Output of a DFT surrogate for possibly hypothetical materials

Calculations on Pb2SiO4 (P-1) with ML-r2SCAN yield a K/μ of 1.9. With ML-r2SCAN, we obtain for Al5In3 (P4/mmm) a K/μ of 5.0. With ML-r2SCAN+rVV10, we obtain for monoclinic Cd2BeTe3 (Cc) a K/μ of 2.4. With ML-r2SCAN+rVV10, we obtain for monoclinic rubidium hydrosulfide (P21/m) a K/μ of 2.1. With ML-r2SCAN+rVV10, we obtain for rhombohedral Au6S3I2Br (R-3m) a K/μ of 3.8. Calculations on Ti4SnC2S (P-6m2) with ML-r2SCAN yield a K/μ of 1.4. Calculations on rhombohedral MgLi2B4 (R-3m) with ML-r2SCAN yield a K/μ of 1.4. Calculations on rhombohedral Mg7Ca2Ba3 (R-3m) with ML-r2SCAN yield a K/μ of 1.9. Calculations on monoclinic NbCrS4 (P2/m) with ML-r2SCAN+rVV10 yield a K/μ of 1.7. Calculations on NbCr3BiTe4 (P-1) with ML-r2SCAN+rVV10 yield a K/μ of 1.7. With ML-r2SCAN, we obtain for tetragonal FeMg2AgS4 (I-42m) a K/μ of 3.6. Calculations on orthorhombic Au4CuPdY2 (Amm2) with ML-r2SCAN yield a K/μ of 3.5.